crystal & space group & case & functional & remark & result \\
\hline
TaNi$_{2}$ contact to InGaAs$_{2}$(110) & - & - & ML-r2SCAN with HSE06 band edges & this method failed a lab check & n-SBH -0.13 eV \\
crystalline MoRe electrode on HfSiO$_{4}$ & - & - & ML-r2SCAN & a learned potential made the glass & W$_{sep}$ (unrelaxed) 1.79 J/m2 \\
Hf$_{5}$Ge$_{3}$ contact to GaN(10$\bar{1}$0) & - & - & ML-r2SCAN & - & areal energy density of the interface 0.57 J/m2 \\
triclinic AgBSe$_{2}$ & P$\bar{1}$, no. 2 & - & ML-GW (G0W0 from r2SCAN) & - & estimated band-gap energy 2.36 eV \\
triclinic HfPuLiS$_{4}$(100) & P$\bar{1}$, no. 2 & - & ML-r2SCAN+rVV10 & - & ionisation energy 4.41 eV \\
MgIn5Ga10Ag2Sn6 & Pbam & - & ML-r2SCAN & - & modulus of elasticity in shear 11.3 GPa \\
a-Ga$_{0.62}$La$_{0.23}$Hf$_{0.15}$O$_{1.287}$N$_{0.192}$ & - & - & ML-r2SCAN with HSE06's shift & a learned potential made the glass; this method failed a lab check & estimated Tauc bandgap E$_{g}$ 3.88 eV \\
monoclinic KHSi$_{3}$O$_{2}$ & P2$_{1}$/c, no. 14 & temperature: 300 K & ML-r2SCAN & - & κ$_{L}$ (isotopically pure) 2.20 W/m·K \\
a-Si$_{0.82}$La$_{0.18}$O$_{1.184}$N$_{0.484}$ & - & - & ML-r2SCAN & a learned potential made the glass & energy of formation -2.45 eV/atom \\
monoclinic Ga$_{3}$In$_{2}$Zr$_{2}$Cs$_{2}$S$_{3}$ & Pc, no. 7 & - & ML-DD-r2SCANH with spin-orbit coupling & - & estimated band-gap energy 0.34 eV \\
Mg5Sn5Sb4 & P-3m1 & (0001) surface & ML-r2SCAN+rVV10 & - & surface energy per unit area 0.45 J/m2 \\
Cmc2$_{1}$ Ca$_{3}$Ti$_{2}$O$_{7}$(100) with a R$\bar{3}$m PtTe(0001) overlayer & - & - & ML-r2SCAN+rVV10 with HSE06 band edges & this method failed a lab check & n-SBH 2.74 eV \\
amorphous 55La$_{2}$O$_{3}$–23.3SrO–21.7SiO$_{2}$ (mol%) & - & - & ML-r2SCAN+rVV10 & a learned potential made the glass & formation energy E$_{f}$ -3.55 eV/atom \\
monoclinic LaSr$_{2}$SbO$_{6}$ & P2$_{1}$/c, no. 14 & $\mathrm{Co_{Sb}}$ & ML-r2SCAN with HSE06 band edges & further charges may be stable & (+1/0) thermodynamic transition level above the valence band edge 1.10 eV \\
P$\bar{6}$m2 WC(10$\bar{1}$1) covered by Pmn2$_{1}$ Te$_{2}$SO$_{7}$(010), coincidence cell 3 & - & - & ML-r2SCAN+rVV10 & this method failed a lab check & W$_{sep}$ 1.23 J/m2 \\
monoclinic Mg$_{2}$Ca$_{5}$Ba$_{4}$Rb$_{2}$H$_{24}$ & Cc, no. 9 & - & ML-HSE06 & - & estimated band-gap energy 3.76 eV \\